formula, space group, case, functional, remark, result
(0 0 1) BiBr3Lu2O3 surface, "P21/m, #11", -, ML-r2SCAN meta-GGA, -, ionization energy 7.47 eV
"amorphous germanium-arsenic-antimony-selenium (6 at.% Ge, 20 at.% As, 20 at.% Sb and 54 at.% Se)", -, -, ML-r2SCAN+rVV10, a learned potential made the glass, Young's modulus of elasticity 17.6 GPa
indium (In), "Im-3m, #229", dilute Bi dopant, ML-r2SCAN meta-GGA, -, dissolution energy from the elemental solute 0.41 eV
Ta2C(10-10) [P-3m1] contact on Al2O3(0001) [R-3c], -, -, ML-r2SCAN+rVV10 with HSE06 band edges, this method failed a lab check, φBn 3.60 eV
lithium tetrabromopalladate(II) (Li2PdBr4), "Cmce, #64", -, ML-r2SCAN+rVV10, -, predicted bandgap energy 1.07 eV
La4Na6Nb3O24Ta3, "Pmc21, #26", -, ML-r2SCAN meta-GGA, -, shear modulus 66 GPa
As8K5O19Rb9, "P21/c, #14", "neutral vacancy on the O sublattice, O-rich", ML-r2SCAN meta-GGA, -, E_f 3.17 eV
Ga2Pt, "R-3m, #166", -, ML-r2SCAN meta-GGA, without LO-TO splitting, highest-frequency Γ mode without LO–TO splitting 196 cm^-1
Y7TcSi8O28, P1, -, ML-HSE06 hybrid DFT, -, optical permittivity ε_opt 3.11
Ba5P2, "C2/c, #15", -, ML-r2SCAN+rVV10, -, Drude plasma frequency 0.86 eV
"amorphous gallium-germanium-antimony-selenium (13 at.% Ga, 5 at.% Ge, 34 at.% Sb and 48 at.% Se)", -, -, ML-r2SCAN with HSE06's shift, a learned potential made the glass; this method failed a lab check, predicted Tauc gap energy ET 0.87 eV
amorphous Ti-Ta-O (cation ratio Ti:Ta = 66:34), -, -, ML-r2SCAN+rVV10, a learned potential made the glass, formation energy E_f -3.19 eV/atom
Ge4Rh7Zr3, "C2/m, #12", -, ML-r2SCAN meta-GGA, -, E_f -0.85 eV/atom
I3La4S2, "P-3m1, #164", -, ML-r2SCAN+rVV10, -, E_f -1.96 eV/atom
AlP4Pt4S16Tl3, "P1, #1", -, ML-r2SCAN+rVV10, -, hole effective mass mp* 2.20 m0
(0 0 1) CdCu2MgS3SiV2 surface, "P1, #1", from the bulk band edges, ML-r2SCAN meta-GGA, -, ionization energy 4.25 eV